Estimated by a model fitted to DFT

| Formula | Method | Remark | Result |
|---|---|---|---|
| SrNbO3(010) grown on Ge3N4(10-10) | ML-r²SCAN+rVV10 | this method failed a lab check: work of separation | ideal work of separation (W_sep) 2.66 J/m² |
| NbAs2(10-1) grown on Co2FeGa(111) | ML-r²SCAN+rVV10 | - | ideal work of separation (W_sep) 3.06 J/m² |
| AlB2(10-11) grown on Mg3P2(110) | ML-r²SCAN+rVV10 | this method failed a lab check: work of separation | ideal work of separation (W_sep) 1.35 J/m² |
| InSb(110) grown on ferroelectric orthorhombic ZrO2(110) | ML-r²SCAN+rVV10 | - | ideal work of separation (W_sep) 0.61 J/m² |
| TaC(100) grown on K2O(111) | ML-r²SCAN+rVV10 | this method failed a lab check: work of separation | ideal work of separation (W_sep) 0.47 J/m² |
| Zr2Ni(101) grown on CdO(100) | ML-r²SCAN+rVV10 | this method failed a lab check: work of separation | ideal work of separation (W_sep) 3.26 J/m² |
| P2/c InTaO4(010) on Fd-3m ZnAl2S4(100) | ML-r²SCAN+rVV10 | - | ideal work of separation (W_sep) 0.95 J/m² |
| Cu(111)–Co2Si-structured Ni2Si(101) interface | ML-r²SCAN+rVV10 | this method has passed no lab check, and failed one on pairs that react | separation work 3.47 J/m² |
| Sr(111) on BeAl2O4(100) (olivine structure) | ML-r²SCAN+rVV10 | this method failed a lab check: a work of adhesion's change between two substrates | separation work 1.85 J/m² |
| BaMg2Bi2(0001) grown on GaAsO4(0001) | ML-r²SCAN+rVV10 | - | ideal work of separation (W_sep) 2.09 J/m² |
| V2AlC(0001) grown on Na3As(0001) | ML-r²SCAN+rVV10 | this method failed a lab check: work of separation | ideal work of separation (W_sep) 0.98 J/m² |
| P6/mmm VB2(10-12) on P-6m2 TaN(11-20) | ML-r²SCAN+rVV10 | - | ideal work of separation (W_sep) 3.84 J/m² |
| TiN(100) grown on Ba3P14(010) | ML-r²SCAN+rVV10 | this method failed a lab check: work of separation | ideal work of separation (W_sep) 0.59 J/m² |
| RuAl(111) grown on Ta2N(11-2-1) | ML-r²SCAN+rVV10 | - | ideal work of separation (W_sep) 4.59 J/m² |
| Hf2S(0001) grown on Ta5N6(0001) | ML-r²SCAN+rVV10 | - | ideal work of separation (W_sep) 2.7 J/m² |
| C2/c Cu6Sn5(001) on Fm-3m Ir(100) | ML-r²SCAN+rVV10 | - | ideal work of separation (W_sep) 4.02 J/m² |
| PdSi(011) grown on CuAu(101) | ML-r²SCAN+rVV10 | - | ideal work of separation (W_sep) 2.42 J/m² |
| Fm-3m Rb2O(111) on F-43m ZnSe(111)A | ML-r²SCAN+rVV10 | - | ideal work of separation (W_sep) 0.44 J/m² |
| CoGa3(111) grown on KInTe2(100) | ML-r²SCAN+rVV10 | this method failed a lab check: work of separation | ideal work of separation (W_sep) 0.69 J/m² |
| Co(0001)–Zr-terminated orthorhombic perovskite-structured SrZrO3(101) interface | ML-r²SCAN+rVV10 | this method failed a lab check: a work of adhesion's change between two substrates | separation work 1.61 J/m² |
| Zn(10-10) grown on Ir(110) | ML-r²SCAN+rVV10 | - | ideal work of separation (W_sep) 4.15 J/m² |
| C2/m TiO(201) on I4/mmm WSi2(110) | ML-r²SCAN+rVV10 | - | ideal work of separation (W_sep) 2.8 J/m² |
| Na(110)–GeO2(110) (rutile type) interface | ML-r²SCAN+rVV10 | this method failed a lab check: a work of adhesion's change between two substrates | separation work 1.54 J/m² |
| Pm-3n W(100) on C2/m TaSb2(20-1) | ML-r²SCAN+rVV10 | - | ideal work of separation (W_sep) 3.19 J/m² |
| Ru(0001) grown on BeS(110) | ML-r²SCAN+rVV10 | this method failed a lab check: work of separation | ideal work of separation (W_sep) 1.78 J/m² |
| Ni2In3(10-10) grown on NbB2(11-20) | ML-r²SCAN+rVV10 | - | ideal work of separation (W_sep) 2.9 J/m² |
| Fm-3m Au(100) on P63/mmc InSe(0001) | ML-r²SCAN+rVV10 | this method failed a lab check: work of separation | ideal work of separation (W_sep) 0.61 J/m² |
| TeO2(100) grown on Y2SiO5(11-1) | ML-r²SCAN+rVV10 | - | ideal work of separation (W_sep) 1.07 J/m² |
| FePt(101) grown on Nb2GaC(0001) | ML-r²SCAN+rVV10 | - | ideal work of separation (W_sep) 4.99 J/m² |
| YB6(110) grown on LuPd(110) | ML-r²SCAN+rVV10 | - | ideal work of separation (W_sep) 2.82 J/m² |
| tetragonal MoO2(100) grown on NaCl(100) | ML-r²SCAN+rVV10 | this method failed a lab check: work of separation | ideal work of separation (W_sep) 0.25 J/m² |
| ScGe(001) grown on YCu5(10-10) | ML-r²SCAN+rVV10 | - | ideal work of separation (W_sep) 2.42 J/m² |